# Properties predicted by machine learning for real and hypothetical materials

Calculations on Sr7CaGa4Si12 (space group P6mm) with ML-r2SCAN yield a vibrational Helmholtz free energy at 100 K of 31.6 meV per atom.
Calculations on Cd6ZrO8 (space group Fm-3m) with ML-r2SCAN yield a vibrational Helmholtz free energy at 100 K of 45.0 meV per atom.
Calculations on RbScS2 (space group P6_3/m) with ML-r2SCAN yield a vibrational Helmholtz free energy at 100 K of 29.5 meV per atom.
Calculations on beryllium chromite (space group Cmcm) with ML-r²SCAN+U yield a vibrational Helmholtz free energy at 100 K of 88.8 meV per atom.
With ML-r²SCAN+rVV10, we obtain for ZnGeO2 (space group P2_1/c) a vibrational Helmholtz free energy at 100 K of 54.3 meV per atom.
With ML-r2SCAN, we obtain for Sr2YVO6 (space group P21/c) a vibrational Helmholtz free energy at 100 K of 53.7 meV per atom.
With ML-r2SCAN, we obtain for Nb4V5SiNi2C3 (space group P2/m) a vibrational Helmholtz free energy at 100 K of 54.8 meV per atom.
Calculations on LaSrPd (space group P-62m) with ML-r2SCAN yield a vibrational Helmholtz free energy at 100 K of 3.0 meV per atom.
With ML-r2SCAN, we obtain for Gd2(SeO3)3 (space group P21/c) a vibrational Helmholtz free energy at 100 K of 61.7 meV per atom.
Calculations on YV4Pt25Rh6 (space group R-3) with ML-r2SCAN yield a vibrational Helmholtz free energy at 100 K of 19.7 meV per atom.
Calculations on AlAsAu2S6 (space group P1) with ML-r²SCAN+rVV10 yield a vibrational Helmholtz free energy at 100 K of 34.2 meV per atom.
Calculations on SrZn3O4 (space group Cm) with ML-r2SCAN yield a vibrational Helmholtz free energy at 100 K of 51.3 meV per atom.